Neural-network predictions for materials that may not exist.

Compound	Symmetry	Functional	Electron effective mass m* [m₀]
Pb20H24CdBr2N8	P-1	ML-r2SCAN+rVV10	0.60
CaAgAsSe3	C2/m	ML-r2SCAN+rVV10	0.31
Sr3CaB8O16	Pba2	ML-DFT-r2SCAN	0.59
Zr2WO7	P21	ML-r2SCAN+rVV10	1.90
Na3POSe3	Cmc21	ML-DFT-r2SCAN	0.49
TlPt2S3	P-3m1	ML-r2SCAN+rVV10	0.46
CaMn2(CrO4)2	I4	ML-r2SCAN+U	4.1
KICl2	P21/c	ML-r2SCAN+rVV10	2.64
Rb2SnI2Cl2	P312	ML-r2SCAN+rVV10	0.51
K2NaTlBr6	P21/c	ML-r2SCAN+rVV10	0.82
Ba2TmGaSe5	Cmc21	ML-DFT-r2SCAN	0.269
FeMoO3H2	Cmcm	ML-r2SCAN+U	1.26
sodium stannite	Immm	ML-DFT-r2SCAN	0.63
KLiCd3O4	Cm	ML-DFT-r2SCAN	0.275
Ca4As2S	I-42d	ML-r2SCAN+rVV10	1.22
MgPaBr6	C2/m	ML-r2SCAN+rVV10	8.4
PrMgPO	R-3m	ML-DFT-r2SCAN	0.68
K3CsAu2P2	I-42m	ML-r2SCAN+rVV10	0.37
ZrAt3Cl	C2/m	ML-r2SCAN+rVV10	1.85
LiCaIn5HgCl8	R-3m	ML-r2SCAN+rVV10	0.52
Cs3Cu5O4	P21	ML-r2SCAN+U	1.47
BaCaSi3SnO10	C2/c	ML-r2SCAN, without spin-orbit coupling, over all directions	0.50
RbAgCdBr4	P21/m	ML-r2SCAN+rVV10	0.38
SrSc2Te2S2	Cccm	ML-r2SCAN+rVV10	0.66